Predictions of a model fitted to DFT for materials that may not exist (not first-principles results)

[ML-r²SCAN+rVV10 with HSE06 band edges] ordered Mg0.5Cd0.5Se (space group P3m1, trigonal), point defect Li_Cd (remark: further charges may be stable): (0/1-) acceptor level above the valence band = 0.46 eV
[ML-r²SCAN] a-C41H34Si25 (2.415 g/cm3) (remark: a learned potential made the glass): total dielectric constant (electronic + ionic) = 7.8
[ML-r²SCAN with HSE06's shift] a-(CaO)0.649(Al2O3)0.196(B2O3)0.155 (remark: a learned potential made the glass; this method failed a lab check): estimated Tauc band gap = 5.71 eV
[ML-r²SCAN] Y2O2(CN2) (space group P63/mmc) (remark: without LO-TO splitting): highest-frequency Γ mode without LO–TO splitting = 2201 cm^-1
[ML-r²SCAN] ScNiRuIn (110) (space group F-43m, cubic): work function φ = 4.19 eV
[ML-r²SCAN with HSE06 band edges] Al4GeO8 (space group C2/m, monoclinic), point defect Ge_i, at the defect's most favorable μ limit (remark: further charges may be stable): formation energy with the Fermi level at midgap = 3.13 eV
[ML-r²SCAN on a learned potential's paths] Tb5Cu2Bi (space group I4/mcm, tetragonal), Cu diffusing interstitially, path: the easiest: barrier height for migration = 0.47 eV
[ML-r²SCAN+rVV10] a-(In2O3)0.618(Ga2O3)0.2(HfO2)0.182 (remark: a learned potential made the glass): density = 6.87 g/cm^3
[ML-r²SCAN+rVV10 with HSE06 band edges] CuPd (110)/Al2SiO5 (001): n-SBH = 3.94 eV
[ML-r²SCAN+rVV10] a-La2O3–Al2O3 (91 mol% La2O3, 9 mol% Al2O3) (remark: a learned potential made the glass): density = 6.04 g/cm^3
[ML-r²SCAN+rVV10 with HSE06 band edges] Cmc21 Y3GaO6(110) on P63/mmc MoSe2(0001): valence band lineup (Y3GaO6 measured from MoSe2) = -1.04 eV
[ML-r²SCAN] K3Cd2SbO6 (10-1) (space group C2/m, monoclinic): ionisation energy = 4.22 eV